Output of a DFT surrogate (not calculations)

an ML model of a learned potential run on melt-quenched amorphous Ge34Si14Sb17S35 finished: density = 3.7 g/cm³